# Neural-network predictions for real and hypothetical materials (not first-principles results)

When ZnAl2O4 (Imma) (at 300 K) is calculated with ML-DFT-r2SCAN, the isotopically pure lattice thermal conductivity is 22 W/(m K).
When NbBO4 (I41/amd) (at 300 K) is calculated with ML-DFT-r2SCAN, the isotopically pure lattice thermal conductivity is 40 W/(m K).
We ran ML-DFT-r2SCAN on Zn2IrPt15Se17O (I-42d) and found that its mean lattice thermal conductivity with one isotope of each element at 300 K by the Boltzmann equation in r2SCAN is 11 W/(m K).
We ran ML-DFT-r2SCAN on GaCaSiO4F (P-1) and found that its mean lattice thermal conductivity with one isotope of each element at 300 K by the Boltzmann equation in r2SCAN is 5 W/(m K).
When Sc2YN3 (P-3m1) is calculated with ML-DFT-r2SCAN, the mean lattice thermal conductivity with one isotope of each element at 300 K by the Boltzmann equation in r2SCAN is 16 W/(m K).
When CaSiO3 (R-3c) (at 300 K) is calculated with ML-DFT-r2SCAN, the isotopically pure lattice thermal conductivity is 10 W/(m K).
We ran ML-DFT-r2SCAN on AlCuF6 (R-3) (at 300 kelvin) and found that its isotopically pure lattice thermal conductivity is 17 W/(m K).
When RhBa6As2Cl3 (C2/m) (at 300 kelvin) is calculated with ML-r2SCAN+rVV10, the isotopically pure lattice thermal conductivity is 1.5 W/(m K).
When GaIn2Al3Sb6 (Pc) is calculated with ML-r2SCAN+rVV10, the mean lattice thermal conductivity with one isotope of each element at 300 K by the Boltzmann equation in r2SCAN is 14 W/(m K).
When SnZn4LiCs2P5 (C222) (at 300 kelvin) is calculated with ML-DFT-r2SCAN, the isotopically pure lattice thermal conductivity is 2.0 W/(m K).
When Mg2MoO4 (I4/m) is calculated with ML-DFT-r2SCAN, the mean lattice thermal conductivity with one isotope of each element at 300 K by the Boltzmann equation in r2SCAN is 17 W/(m K).
When VNbBa2S6 (C2/m) (temperature: 300) is calculated with ML-r2SCAN+rVV10, the mean lattice thermal conductivity with one isotope of each element at 300 K by the Boltzmann equation in r2SCAN is 1.6 W/(m K).